Provenance: each value below was estimated by a machine-learned model emulating the named method, and none was calculated or measured. Some random noise has been added.

In the surrogate r2SCAN description of a layer of Ag(001) on a substrate of Ta2B(101) (CuAl2 structure) with 3/4 ML of O sandwiched between them (remark: not checked against measurements), the interfacial work of separation (both surfaces relaxed, impurity retained by the one that binds it more strongly) is about 0.8 J/m².
Next is one P atom in place of a host Si atom at the junction of Re and Si(111) (remark: an idealized interface), where surrogate r2SCAN puts the segregation energy (dopant energy at the best interface site minus that inside the semiconductor) at about -1.0 eV.
What does surrogate HSE06 give for the pairwise binding energy of the nearest-neighbour pair of an extra Sc atom between lattice sites and the B interstitial in SiGe (F-43m) (remark: all defects neutral)? about 2.1 eV.
The surrogate HSE06 value of the binding energy (neutral pair relative to its separate neutral parts, positive if bound) for a single Ti interstitial next to substitutional Mn on the Sn site in rutile SnO2 is 4.0 eV.
